Output of a DFT surrogate:

Q: What does ML-r2SCAN meta-GGA give for hexagonal Mn<sub>6</sub>Al<sub>2</sub>B (P-62m, No. 189)?
A: The vibrational free energy F<sub>vib</sub> at T = 600 K is -96 meV/atom.

Task: estimate the ML-r2SCAN meta-GGA result for orthorhombic Ti<sub>2</sub>Pt<sub>3</sub> (Cmcm, No. 63).
Answer: vibrational free energy F<sub>vib</sub> at T = 600 K -186 meV/atom

Task: estimate the ML-r2SCAN+U result for SrNiF4 (Cmc21).
Answer: vibrational free energy F<sub>vib</sub> at T = 600 K -103 meV/atom

Q: What does ML-r2SCAN meta-GGA give for monoclinic Mg<sub>2</sub>AlTaO<sub>6</sub> (P2<sub>1</sub>/c, No. 14)?
A: The vibrational free energy F<sub>vib</sub> at T = 600 K is -18 meV/atom.